Machine-learning estimates, not calculations

Pmn21 TaIrTe4(001) on Pm-3n Nb3Pt(111) / ML-r2SCAN+rVV10 / W_sep: 2.06 J/m²
gallium(111) with a terbium arsenide (100) overlayer / ML-r2SCAN+rVV10 / W_sep: 1.15 J/m²
nickel germanide (101) with a BaPd(111) overlayer / ML-r2SCAN+rVV10 / W_sep: 2.13 J/m²
yttrium fluorosulfide (10-10) with a thorium monotelluride (110) overlayer / ML-r2SCAN+rVV10 (remark: this method failed a lab check: work of separation) / W_sep: 1.3 J/m²
molybdenum digermanide (001) with a zirconium(10-10) overlayer / ML-r2SCAN+rVV10 / W_sep: 3.99 J/m²
P-6m2 MoP(10-10) on C2/m CuAl(001) / ML-r2SCAN+rVV10 / W_sep: 2.2 J/m²
I41/amd YSi2(103) on Immm K2PtS2(011) / ML-r2SCAN+rVV10 (remark: this method failed a lab check: work of separation) / W_sep: 0.4 J/m²
niobium arsenide (001) with a tantalum trisulfide (10-1) overlayer / ML-r2SCAN+rVV10 / W_sep: 2.17 J/m²
potassium niobate (100) with a sodium yttrium sulfide (10-14) overlayer / ML-r2SCAN+rVV10 / W_sep: 0.46 J/m²
SrSn(010) with a tin(110) overlayer / ML-r2SCAN+rVV10 / W_sep: 0.94 J/m²
argon(110) with a zinc diselenide (110) overlayer / ML-r2SCAN+rVV10 / W_sep: 0.17 J/m²
pentatungsten trisilicide (100) with a Nb2Se3(10-1) overlayer / ML-r2SCAN+rVV10 / W_sep: 1.37 J/m²
lanthanum indate (001) with a ruthenium aluminide (110) overlayer / ML-r2SCAN+rVV10 (remark: this method failed a lab check: work of separation) / W_sep: 2.22 J/m²
Cu3Au(111) on an yttrium hexaboride (111) substrate / ML-r2SCAN+rVV10 (remark: this method has passed no lab check, and failed one on pairs that react) / W_sep: 1.9 J/m²
Pm-3m ScRh3(110) on I-42d CuAlS2(101) / ML-r2SCAN+rVV10 (remark: this method failed a lab check: work of separation) / W_sep: 2.07 J/m²
Cmce KO(010) on Pnma YF3(010) / ML-r2SCAN+rVV10 / W_sep: 0.32 J/m²
P63/mmc Nb2AlC(0001) on I-42d CuAlS2(103) / ML-r2SCAN+rVV10 (remark: this method failed a lab check: work of separation) / W_sep: 2.96 J/m²
sodium chloride (100) with a ZrMo2(110) overlayer / ML-r2SCAN+rVV10 (remark: this method failed a lab check: work of separation) / W_sep: 0.8 J/m²
Mg3NF3(100) with a zirconium dihydride (101) overlayer / ML-r2SCAN+rVV10 (remark: this method failed a lab check: work of separation) / W_sep: 1.13 J/m²
thorium(111) with an YRh2(111) overlayer / ML-r2SCAN+rVV10 / W_sep: 3.48 J/m²
pentamolybdenum trisilicide (100) with a MgAu(110) overlayer / ML-r2SCAN+rVV10 / W_sep: 2.68 J/m²
LaCuO2(01-12) with an YCo5(10-10) overlayer / ML-r2SCAN+rVV10 (remark: this method failed a lab check: work of separation) / W_sep: 1.43 J/m²
Cu3Au(111) on a lanthanum gallate (010) substrate / ML-r2SCAN+rVV10 (remark: this method failed a lab check: a work of adhesion's change between two substrates) / W_sep: 1.69 J/m²
Fm-3m Ni(100) on Pnma Na2S5(011) / ML-r2SCAN+rVV10 (remark: this method failed a lab check: work of separation) / W_sep: 2.78 J/m²
silver indium sulfide (101) with a copper(111) overlayer / ML-r2SCAN+rVV10 (remark: this method failed a lab check: work of separation) / W_sep: 1.46 J/m²
iridium(001) on an yttrium disilicate (111) substrate / ML-r2SCAN+rVV10 (remark: this method failed a lab check: a work of adhesion's change between two substrates) / W_sep: 1.32 J/m²
Fm-3m ThGe(100) on Fm-3m BaO(100) / ML-r2SCAN+rVV10 (remark: this method failed a lab check: work of separation) / W_sep: 1.06 J/m²
LaPb3(100) with a lithium(110) overlayer / ML-r2SCAN+rVV10 / W_sep: 1.4 J/m²
Fd-3m LuIr2(100) on C2/m TaTe2(20-1) / ML-r2SCAN+rVV10 / W_sep: 1.68 J/m²
rhenium(0001) on a bismuth oxide (−101) substrate / ML-r2SCAN+rVV10 (remark: this method failed a lab check: a work of adhesion's change between two substrates) / W_sep: 1.59 J/m²
Fm-3m HfN(100) on Pm-3n V3Si(100) / ML-r2SCAN+rVV10 / W_sep: 3.67 J/m²
Cmcm YGe3(010) on Fm-3m TiC(100) / ML-r2SCAN+rVV10 / W_sep: 2.21 J/m²